Surrogate-model predictions for materials that may not exist (not calculations).

With ML-r2SCAN+rVV10, we obtain for amorphous In51Sn38Ga11 oxide (remark: a learned potential made the glass) a Young's modulus of 117 GPa.
Calculations on the Sb impurity in Ni at T = 450 K with ML-r²SCAN yield a free energy of segregation to grain boundaries of -0.8 eV.
Calculations on AgAlO2 (R-3m) with ML-r²SCAN yield a predicted band gap of 1.9 eV.
Calculations on β-Al0.5In0.25Ga1.25O3/β-AlGaO3 on β-AlGaO3(001) with an ML model of a dielectric-dependent hybrid + SOC (remark: this method failed a lab check) yield a hole barrier from the first layer into the second of 0.2 eV.
With ML-r²SCAN, we obtain for melt-quenched amorphous In–Bi–Ge–S (34 at.% In, 17 at.% Bi, 32 at.% Ge and 17 at.% S) (remark: a learned potential made the glass) a static dielectric constant of 31.
With ML-r²SCAN, we obtain for trigonal CdO3Sr2 (P-3m1, No. 164) (remark: without LO-TO splitting) a highest zone-center phonon of 460 cm-1.
With ML-HSE06, we obtain for triclinic C2CuN2S2(0 0 1) (P-1, No. 2) (from the bulk band edges) an ionization potential of 7.0 eV.
Calculations on orthorhombic AuGeS3Sc(1 1 1) (Cmcm, No. 63) (from the bulk band edges) with ML-r2SCAN+rVV10 yield an ionization potential of 5.2 eV.